# Predictions of a model fitted to DFT

Within ML-r²SCAN+rVV10, triclinic Tl3Sb7Pd3RuF15 (P1) is found to have an estimated electronic band gap of 0.54 eV.

a NiOs/amorphous HfSiO4 stack was studied in ML-r2SCAN meta-GGA (remark: a learned potential made the glass), where its unrelaxed interfacial separation energy per unit area equals 1.05 J m-2.

amorphous Ti77Y23 oxide was studied in ML-r²SCAN+rVV10 (remark: a learned potential made the glass), where its formation energy equals -3.47 eV/atom.

A Li dopant on a Cd site (Li_Cd) in tetragonal cadmium silicon diarsenide (CdSiAs2) (I-42d) was studied in ML-HSE06 hybrid DFT (remark: further charges may be stable), where its charge-state transition level (0/−1) referenced to the VBM equals 0.01 eV.